ML-r2SCAN predicts that Pb3ZrSi2O9 (Pmm2) has a peak electromechanical coupling k² of the shear thickness mode of 11.7 %.

ML-r2SCAN predicts that the lutetium titanium bismuth oxide Lu4Ti3Bi2O15 (P1) has a peak electromechanical coupling k² of the shear thickness mode of 10.2 %.

ML-r2SCAN+rVV10 and r2SCAN gives Sr5Te4Se (P3m1) a peak electromechanical coupling k² of the shear thickness mode of 1.5 %.

ML-r2SCAN predicts that Li2Al2Se3S (C2) has a peak electromechanical coupling k² of the shear thickness mode of 2.2 %.

ML-r2SCAN+U and HSE06 predicts that the magnesium lanthanum vanadium oxide MgLa2VO6 (P1) has a peak electromechanical coupling k² of the shear thickness mode of 6.8 %.

ML-r2SCAN predicts that Cu2BeSiS4 (Pc) has a peak electromechanical coupling k² of the shear thickness mode of 0.3 %.

ML-r2SCAN predicts that the lithium magnesium gallium telluride Li2MgGa4Te8 (P1) has a peak electromechanical coupling k² of the shear thickness mode of 0.2 %.

ML-r2SCAN and PBEsol+U gives Cd2GaP16Au3 (Cm) a peak electromechanical coupling k² of the shear thickness mode of 1.3 %.